{"formula": "ULiF₆", "sg": "R3̄", "xc": "ML-PBEsol+U", "remark": "without LO-TO splitting", "highest optical phonon frequency at Γ [1/cm]": 588}
{"formula": "Li2Fe2Ge3MoO12", "sg": "P-1", "xc": "ML-r²SCAN+U+rVV10", "remark": "without LO-TO splitting", "highest optical phonon frequency at Γ [1/cm]": 869}
{"formula": "Pr₂GeO₅", "sg": "C2/c", "xc": "ML-HSE06 hybrid DFT", "remark": "without LO-TO splitting", "highest optical phonon frequency at Γ [1/cm]": 824}
{"formula": "SrAgF4", "sg": "C2", "xc": "ML-r2SCAN meta-GGA", "remark": "without LO-TO splitting", "highest optical phonon frequency at Γ [1/cm]": 432}
{"formula": "Mg₃SrO₄", "sg": "Cmmm", "xc": "ML-r2SCAN meta-GGA", "remark": "without LO-TO splitting", "highest optical phonon frequency at Γ [1/cm]": 614}
{"formula": "Al₇Pd₃Ca", "sg": "Cmmm", "xc": "ML-r2SCAN meta-GGA", "remark": "without LO-TO splitting", "highest optical phonon frequency at Γ [1/cm]": 375}
{"formula": "C₅H₁₁NO₂S", "sg": "C2/c", "xc": "ML-r²SCAN+rVV10", "remark": "without LO-TO splitting", "highest optical phonon frequency at Γ [1/cm]": 3283}
{"formula": "bromine(V) oxide", "sg": "P2₁/c", "xc": "ML-r2SCAN meta-GGA", "remark": "without LO-TO splitting", "highest optical phonon frequency at Γ [1/cm]": 959}
{"formula": "sodium metabismuthate", "sg": "R3̄c", "xc": "ML-r2SCAN meta-GGA", "remark": "without LO-TO splitting", "highest optical phonon frequency at Γ [1/cm]": 627}
{"formula": "sodium strontium orthoborate", "sg": "P2₁/c", "xc": "ML-r2SCAN meta-GGA", "remark": "without LO-TO splitting", "highest optical phonon frequency at Γ [1/cm]": 1297}
{"formula": "BiMgSc2O6", "sg": "R3", "xc": "ML-r2SCAN meta-GGA", "remark": "without LO-TO splitting", "highest optical phonon frequency at Γ [1/cm]": 610}
{"formula": "Sr₂CdB₂O₆", "sg": "Pbca", "xc": "ML-r²SCAN0", "remark": "without LO-TO splitting", "highest optical phonon frequency at Γ [1/cm]": 1375}